# Learned estimates of DFT results for materials that may not exist (not simulated directly)

Crystal	Space group	Functional	Result
Li2CdTiO4	P-1	ML-DFT-r2SCAN	optical permittivity ε_opt 4.18
barium titanium cobalt oxide (Ba3Ti2CoO9)	P-3m1, #164	ML-DFT-HSE06	optical permittivity ε_opt 6.33
LaScCCl2	P21/m, #11	ML-DFT-r2SCAN	optical permittivity ε_opt 6.43
magnesium barium oxide (Mg8Ba5O16)	P1, #1	ML-DFT-HSE06	optical permittivity ε_opt 3.24
molybdenum fluoride (MoF3)	Pm-3m, #221	ML-r2SCAN+U and HSE06	optical permittivity ε_opt 2.38
Sr2La2NiGeTeO10	C2/c, #15	ML-r2SCAN+U and HSE06	optical permittivity ε_opt 4.11
zinc titanium oxide (Zn2TiO4)	Pbca, #61	ML-DFT-r2SCAN	optical permittivity ε_opt 5.24
Sr2Ca3Si2N6	C2/m, #12	ML-DFT-r2SCAN	high-frequency dielectric constant ε∞ (r2SCAN) 4.82
aluminum oxide (AlO3)	Imm2, #44	ML-r2SCAN and HSE06	optical permittivity ε_opt 2.59
copper scandium zirconium sulfide (CuScZrS4)	Imma, #74	ML-DFT-HSE06	optical permittivity ε_opt 8.4
cesium bismuth oxide (Cs4Bi2O5)	Cm, #8	ML-DFT-r2SCAN	high-frequency dielectric constant ε∞ (r2SCAN) 3.35
Ba2TmFeO6	Fm-3m	ML-r2SCAN and HSE06	optical permittivity ε_opt 5.72
MgGeN2	Pna21, #33	ML-DFT-HSE06	optical permittivity ε_opt 4.46
V2In2Po7MoO	P-1, #2	ML-HSE06, on the structure from r2SCAN+U	optical dielectric constant ε∞ calculated with HSE06 14.5
Bi2S2O9	C2, #5	ML-r2SCAN and r2SCAN+rVV10	optical permittivity ε_opt 3.74
Li2InBSe4	I-4, #82	ML-DFT-r2SCAN	optical permittivity ε_opt 5.56
beryllium magnesium tin arsenide (BeMgSn2As4)	I-4, #82	ML-DFT-HSE06	optical permittivity ε_opt 10.4
Cs2TlI5	I4mm	ML-DFT-HSE06	optical permittivity ε_opt 4.44
La2SeS2	P-3m1	ML-DFT-r2SCAN	optical permittivity ε_opt 6.32
Tm2OS2	P21/c	ML-DFT-r2SCAN	optical permittivity ε_opt 5.76
Ca2Nd4IrRuO12	P21212	ML-DFT-HSE06	optical permittivity ε_opt 4.65
BeZn2Ga2Hg6S12	P42, #77	ML-DFT-HSE06	optical permittivity ε_opt 6.38
C30H24Cl6N4O8Zn2	P-1, #2	ML-DFT-r2SCAN	high-frequency dielectric constant ε∞ (r2SCAN) 2.99
BaPr6Sc6Be2O21	P1, #1	ML-DFT-HSE06	optical permittivity ε_opt 4.18
magnesium iridium selenide (MgIr2Se4)	P-3m1, #164	ML-DFT-r2SCAN	high-frequency dielectric constant ε∞ (r2SCAN) 13.8
LaAl3(BO3)4	R32	ML-DFT-r2SCAN	optical permittivity ε_opt 3.16
Al4Se3S3	Cmc21, #36	ML-r2SCAN and r2SCAN+rVV10	optical permittivity ε_opt 4.95
Lu2Fe4O9	Pbam	ML-PBEsol+U	optical permittivity ε_opt 5.89
SrAl2Ge2O8	Cc, #9	ML-DFT-HSE06	optical permittivity ε_opt 2.55
FeSb3O6	Pc	ML-DFT-HSE06	optical permittivity ε_opt 4.90
Zn2Hg2Se3S	Pmn21	ML-DFT-r2SCAN	high-frequency dielectric constant ε∞ (r2SCAN) 8.3
barium iron vanadium oxide (Ba2FeVO6)	Fm-3m, #225	ML-r2SCAN+U and HSE06	optical permittivity ε_opt 6.14